{"formula": "tetragonal Ge3Ni15Pr10Tl9", "sg": "I-42m", "xc": "ML-DFT (r2SCAN)", "minimum unscreened plasma frequency [eV]": 1.44}
{"formula": "tetragonal Ag2CoRh3", "sg": "P4/mmm", "xc": "ML-DFT (r2SCAN)", "minimum unscreened plasma frequency [eV]": 4.20}
{"formula": "tetragonal Bi4GeHf2Sb2Zn2", "sg": "P4/mmm", "xc": "ML-r2SCAN+rVV10", "minimum unscreened plasma frequency [eV]": 2.49}
{"formula": "monoclinic CoCrInS3", "sg": "P21/m", "xc": "ML-DFT (r2SCAN)", "minimum unscreened plasma frequency [eV]": 0.38}
{"formula": "Pt12AgSn3", "sg": "P4/mmm", "xc": "ML-DFT (r2SCAN)", "minimum unscreened plasma frequency [eV]": 2.21}
{"formula": "tetragonal AgGa5Mg", "sg": "P4/mmm", "xc": "ML-DFT (r2SCAN)", "minimum unscreened plasma frequency [eV]": 7.85}
{"formula": "hexagonal Al11Ga3La2", "sg": "P6/mmm", "xc": "ML-DFT (r2SCAN)", "minimum unscreened plasma frequency [eV]": 4.62}
{"formula": "tetragonal NdRhSi", "sg": "P4/nmm", "xc": "ML-DFT (r2SCAN)", "minimum unscreened plasma frequency [eV]": 2.59}